Throughout this document, values are a machine-learned model's estimates of what the named functional would produce, not calculations or measurements. Some random noise has been added.

If you need the E_bind (neutral defects, energy cost of separating the pair) for a H–La defect pair (H(O)–La(Sc)) in C-type Sc2O3, ML-predicted hybrid DFT (HSE06) gives about 0.1 eV.
Here the binding energy (positive if they attract) (between neutral defects) for a complex of F at the O position and Sb at the Si position in alpha-quartz SiO₂ is given by ML-predicted hybrid DFT (HSE06) as 3.1 eV.
Question: For the complex formed by vanadium in an interstitial position and a Ru substitutional on Ga in GaP, what is the E_bind (energy cost of separating the pair) for neutral pair from neutral constituents in ML-predicted hybrid DFT (HSE06)? Answer: 1.9 eV.
Within ML-predicted hybrid DFT (HSE06), the association energy (neutral defects, > 0 is attractive) for a complex of a vacancy on the fluorine sublattice and a germanium dopant on a calcium site in cubic calcium fluoride comes to 0.6 eV.
In the case of Se on N's site next to interstitial B in h-BN (P63/mmc), the complex binding energy for neutral pair from neutral constituents (energy released on pairing) from ML-predicted hybrid DFT (HSE06) is 2.6 eV.
When a substitutional C impurity at the Se site complexed with a substitutional Cl impurity at the Se site (CSe–ClSe) in 2H-WSe2 is treated with ML-predicted hybrid DFT (HSE06), the complex binding energy (> 0 is attractive) for neutral pair from neutral constituents is about 0.8 eV.
Density functional theory with ML-predicted hybrid DFT (HSE06) puts the complex binding energy (neutral defects, > 0 is attractive) for As on N's site next to Cd on Ga's site in wurtzite GaN (P63mc) at 0.9 eV.
For interstitial tantalum neighboring indium-site palladium (Ta_i–Pd_In) in indium monophosphide, ML-predicted hybrid DFT (HSE06) gives the binding energy (positive if they attract) (between neutral defects) as 2.24 eV.
With the ML-predicted hybrid DFT (HSE06) functional, the association energy (neutral defects, positive if bound) for the (Cuᵢ + Ta_Si) complex in 4H-SiC (P6₃mc, no. 186) works out to about 1.1 eV.
